# Approximate values from a learned model for possibly hypothetical materials

Task: estimate the ML-HSE06 result for a tellurium-on-indium antisite in AgInTe₂ (silver indium telluride) (space group I4̄2d) (remark: further charges may be stable).
Answer: transition level above valence band (+1/0) 0.40 eV

Q: What does ML-HSE06 give for a substitutional arsenic impurity at the sulfur site in BaCuS₃Sc (space group Cmcm) (remark: further charges may be stable)?
A: The transition level above valence band (+1/0) is 0.10 eV.

Q: What does ML-HSE06 give for a vacancy on the carbon sublattice in C₄₁Si₃₉ (space group P1) (remark: further charges may be stable)?
A: The transition level above valence band (+1/0) is 1.41 eV.

Task: estimate the ML-HSE06 result for interstitial H in ZnRh2O4 (space group Fd-3m) (remark: further charges may be stable).
Answer: transition level above valence band (+1/0) 1.91 eV

Task: estimate the ML-r²SCAN with HSE06 band edges result for a germanium-on-nitrogen antisite in BeGeN₂ (space group Pna2₁) (remark: further charges may be stable).
Answer: transition level above valence band (+1/0) 1.90 eV

Task: estimate the ML-HSE06 result for a zirconium-on-magnesium antisite in MgN₂Zr (space group I4₁/amd) (remark: further charges may be stable).
Answer: transition level above valence band (+1/0) 1.62 eV

Q: What does ML-HSE06 give for the lithium interstitial in Ag₂GeHgS₄ (space group Pc) (remark: further charges may be stable)?
A: The transition level above valence band (+1/0) is 1.56 eV.

Q: What does ML-HSE06 give for the hydrogen interstitial in antiperovskite BiNSr₃ (remark: further charges may be stable)?
A: The transition level above valence band (+1/0) is 0.92 eV.

Q: What does ML-PBE0 give for a substitutional zirconium impurity at the yttrium site in InO₆Y₃ (space group Cmc2₁) (remark: further charges may be stable)?
A: The transition level above valence band (+1/0) is 4.30 eV.

Task: estimate the ML-HSE06 result for the lithium interstitial in ferroelectric orthorhombic hafnium oxide (remark: further charges may be stable).
Answer: transition level above valence band (+1/0) 5.40 eV

Q: What does ML-HSE06 give for a substitutional scandium impurity at the lanthanum site in AlBeLa₃S₇ (space group P6₃) (remark: further charges may be stable)?
A: The transition level above valence band (+1/0) is 0.16 eV.

Q: What does ML-r²SCAN with HSE06 band edges give for a substitutional indium impurity at the zinc site in Mg₂S₂SeZn (space group Cmc2₁) (remark: further charges may be stable)?
A: The transition level above valence band (+1/0) is 3.17 eV.

Task: estimate the ML-HSE06 result for a substitutional bismuth impurity at the lead site in MgO₃Pb (space group R3c) (remark: further charges may be stable).
Answer: transition level above valence band (+1/0) 1.64 eV

Task: estimate the ML-r²SCAN with HSE06 band edges result for a substitutional selenium impurity at the oxygen site in Li₃TaO₄ (lithium orthotantalate) (space group C2/c) (remark: further charges may be stable).
Answer: transition level above valence band (+1/0) 1.82 eV

Task: estimate the ML-r²SCAN with HSE06 band edges result for Sn on Cu's site in Mg2Cd2Cu2SnSe7 (space group P-1) (remark: further charges may be stable).
Answer: transition level above valence band (+1/0) 1.11 eV

Q: What does ML-r²SCAN with HSE06 band edges give for C on O's site in ZnAlON (space group Pmc21) (remark: further charges may be stable)?
A: The transition level above valence band (+1/0) is 0.88 eV.

Q: What does ML-r²SCAN with HSE06 band edges give for interstitial indium in In₄O₁₂Ti₃ (space group P1) (remark: further charges may be stable)?
A: The transition level above valence band (+1/0) is 3.76 eV.

Q: What does ML-HSE06 give for As on S's site in CsPt2S3 (space group R-3m) (remark: further charges may be stable)?
A: The transition level above valence band (+1/0) is 0.51 eV.

Task: estimate the ML-HSE06 result for Cl on S's site in ZrS3 (space group P21/m) (remark: further charges may be stable).
Answer: transition level above valence band (+1/0) 1.92 eV

Q: What does ML-HSE06 give for a vacancy on the hafnium sublattice in scheelite hafnium germanate (remark: further charges may be stable)?
A: The transition level above valence band (+1/0) is 1.42 eV.

Task: estimate the ML-r²SCAN with HSE06 band edges result for a substitutional nickel impurity at the indium site in ordered In₀.₁₂₅Al₀.₈₇₅N (space group Cm) (remark: further charges may be stable).
Answer: transition level above valence band (+1/0) 0.64 eV

Task: estimate the ML-r²SCAN+rVV10 with HSE06 band edges result for interstitial aluminum in Al₃As₅Sr₃ (space group R3̄c) (remark: further charges may be stable).
Answer: transition level above valence band (+1/0) 1.43 eV

Q: What does ML-HSE06 give for the hydrogen interstitial in BaSnO₃ (barium stannate) (space group Pm3̄m) (remark: further charges may be stable)?
A: The transition level above valence band (+1/0) is 2.53 eV.

Task: estimate the ML-HSE06 result for a substitutional chlorine impurity at the oxygen site in CaSO₄ (calcium sulfate) (space group Cmcm) (remark: further charges may be stable).
Answer: transition level above valence band (+1/0) 3.70 eV